Surrogate-model predictions.

With ML-r²SCAN, we obtain for PtPd2S2(101) surface (space group No. 129) a specific surface energy of 0.8 J m-2.

Calculations on a (10-11) slab of aluminium (Al) (space group No. 194) with ML-r²SCAN yield a specific surface energy of 1.0 J m-2.

With ML-r²SCAN, we obtain for V4Mo3La(010) surface (space group No. 47) a specific surface energy of 1.7 J m-2.

With ML-r²SCAN, we obtain for the (10-11) surface of Y5Zn3 (space group P63/mcm) a specific surface energy of 1.1 J m-2.

Calculations on the (0001) surface of K2Se (space group P63/mmc) with ML-r²SCAN+rVV10 yield a specific surface energy of 0.3 J m-2.

With ML-r²SCAN+rVV10, we obtain for LaSi3As5(013) surface (space group No. 62) a specific surface energy of 0.8 J m-2.

Calculations on SmThGe2(001) surface (space group No. 63) with ML-r²SCAN yield a specific surface energy of 1.0 J m-2.

Calculations on Mn2TiAs3(01-15) surface (space group No. 166) with ML-r²SCAN yield a specific surface energy of 0.9 J m-2.